Estimates for ideal, clean interfaces

ML-r²SCAN+rVV10 run on hexagonal Nd (0001) on top of cubic CeO2 (111) (remark: this method failed a lab check: work of separation) finished: W_sep = 2.58 J/m2
ML-r²SCAN+rVV10 run on L12 VRh3 (100) on top of hexagonal MgTe (11-20) (remark: this method failed a lab check: work of separation) finished: W_sep = 2.06 J/m2
ML-r²SCAN+rVV10 run on tetragonal YSi2 (001) on top of anticotunnite Cs2S (001) (remark: this method failed a lab check: work of separation) finished: W_sep = 0.47 J/m2
ML-r²SCAN+rVV10 run on cubic SrHg (110) on top of monoclinic LaTaO4 (001) (remark: this method failed a lab check: work of separation) finished: W_sep = 1.24 J/m2
ML-r²SCAN+rVV10 run on cubic SrS (100) on top of cubic CaS (100) finished: W_sep = 0.36 J/m2
ML-r²SCAN+rVV10 run on tetragonal K2UO4 (001) on top of orthorhombic Ba2In2O5 (100) finished: W_sep = 0.87 J/m2
ML-r²SCAN+rVV10 run on Pt (001) on top of YF3 (111) (remark: this method failed a lab check: a work of adhesion's change between two substrates) finished: W_sep = 0.6 J/m2
ML-r²SCAN+rVV10 run on Ta(110) on PdCoO2(01−12) (delafossite structure) (remark: this method has passed no lab check, and failed one on pairs that react) finished: W_sep = 3.93 J/m2
ML-r²SCAN+rVV10 run on trigonal GaPO4 (0001) on top of rhombohedral InF3 (0001) finished: W_sep = 2.15 J/m2
ML-r²SCAN+rVV10 run on cubic GaAs (110) on top of rhombohedral NaInSe2 (10-14) finished: W_sep = 0.5 J/m2
ML-r²SCAN+rVV10 run on cubic LaRu2 (100) on top of cubic GaAs (110) (remark: this method failed a lab check: work of separation) finished: W_sep = 2.03 J/m2
ML-r²SCAN+rVV10 run on monoclinic MgWO4 (010) on top of rhombohedral TlSbTe2 (0001) finished: W_sep = 0.22 J/m2
ML-r²SCAN+rVV10 run on orthorhombic HfSi (110) on top of orthorhombic Ti9Se2 (010) finished: W_sep = 2.29 J/m2
ML-r²SCAN+rVV10 run on Cmcm BaZnOS(011) on R-3m NaYS2(0001) finished: W_sep = 1.08 J/m2
ML-r²SCAN+rVV10 run on Ir (111) on top of TaN-terminated Ta2N (−12−11) (remark: this method has passed no lab check, and failed one on pairs that react) finished: W_sep = 5.24 J/m2
ML-r²SCAN+rVV10 run on TaN (10-10) (P-62m) on top of anosovite-type Ta3N5 (001) (remark: this method failed a lab check: work of separation) finished: W_sep = 3.67 J/m2
ML-r²SCAN+rVV10 run on rhombohedral PdCoO2 (01-12) on top of rhombohedral RbLuSe2 (10-14) (remark: this method failed a lab check: work of separation) finished: W_sep = 0.75 J/m2
ML-r²SCAN+rVV10 run on 3C-Ag (100) on top of bct In (001) finished: W_sep = 1.7 J/m2
ML-r²SCAN+rVV10 run on P21/m TaSe3(10-1) on Pnma TaVO5(010) (remark: this method failed a lab check: work of separation) finished: W_sep = 0.21 J/m2
ML-r²SCAN+rVV10 run on C49 ZrSi2 (001) on top of hexagonal Sm (0001) finished: W_sep = 2.77 J/m2
ML-r²SCAN+rVV10 run on orthorhombic Ba2ZnSb2 (010) on top of orthorhombic SrCO3 (101) finished: W_sep = 0.86 J/m2
ML-r²SCAN+rVV10 run on tetragonal TiAl3 (001) on top of defect chalcopyrite ZnAl2Se4 (100) (remark: this method failed a lab check: work of separation) finished: W_sep = 1.34 J/m2
ML-r²SCAN+rVV10 run on inverse perovskite Ti3InN (100) on top of hexagonal InN (10-10) (remark: this method failed a lab check: work of separation) finished: W_sep = 2.75 J/m2
ML-r²SCAN+rVV10 run on cubic InP (100) on top of zinc-blende BN (100) finished: W_sep = 2.21 J/m2
ML-r²SCAN+rVV10 run on orthorhombic SiS2 (110) on top of cubic CuBr (110) finished: W_sep = 0.21 J/m2
ML-r²SCAN+rVV10 run on Pnma SrCaGe(001) on Fm-3m HfO2(111) finished: W_sep = 0.82 J/m2
ML-r²SCAN+rVV10 run on Fm-3m Co(111) on Pnna SnWO4(010) (remark: this method failed a lab check: work of separation) finished: W_sep = 0.99 J/m2
ML-r²SCAN+rVV10 run on rhombohedral B (01-12) on top of rhombohedral InBO3 (10-14) finished: W_sep = 2.78 J/m2
ML-r²SCAN+rVV10 run on I4/mmm ZrH2(101) on Fm-3m CaO(100) (remark: this method failed a lab check: work of separation) finished: W_sep = 0.65 J/m2
ML-r²SCAN+rVV10 run on inverse perovskite K3AuO (110) on top of quartz-type AlAsO4 (01-12) finished: W_sep = 1.63 J/m2
ML-r²SCAN+rVV10 run on Fd-3m NdMg2(111) on Pnnm OsP2(010) (remark: this method failed a lab check: work of separation) finished: W_sep = 2.96 J/m2
ML-r²SCAN+rVV10 run on cubic Laves phase PrMg2 (111) on top of tetragonal Ni3P (110) finished: W_sep = 2.66 J/m2